Surrogate-model predictions for possibly hypothetical materials (not calculations):

At the ML-r²SCAN level, HfSb [P6₃/mmc] shows a resistivity ρ at 300 K of 40.1 μΩ cm.

At the ML-r²SCAN level, Ir₂HfIn [Fm3̄m] shows a resistivity ρ at 300 K of 20.0 μΩ cm.

According to ML-r²SCAN, Yb₂Sn₃Bi₂Au₁₄ [P2₁/m] has a resistivity ρ at 300 K of 47 μΩ cm.

At the ML-r²SCAN level, Ca₂Ge₂In [P4/mbm] shows a resistivity ρ at 300 K of 42.9 μΩ cm.

At the ML-r²SCAN level, LaPt₅ [P6/mmm] shows a resistivity ρ at 300 K of 23.8 μΩ cm.

According to ML-PBEsol with spin–orbit coupling, Ca₉La₄Bi₁₀As [Immm] has a resistivity ρ at 300 K of 98 μΩ cm.

According to ML-r²SCAN, Li3Sc3Ni3Ag3Sn [Pm] has a resistivity ρ at 300 K of 29.1 μΩ cm.

According to ML-r²SCAN, SrPt₂Ge₂ [I4/mmm] has a resistivity ρ at 300 K of 39.4 μΩ cm.